# Surrogate-model predictions for known or invented materials

Q: What does ML-r2SCAN+U give for Pb3ZnMnO6 (R-3c)?
A: The mean phonon frequency is 271 cm-1.

Q: What does ML-r2SCAN meta-GGA give for Ac4PtSbS2 (P2/m)?
A: The resistivity times mean free path is 33 ×10⁻¹⁶ Ω m².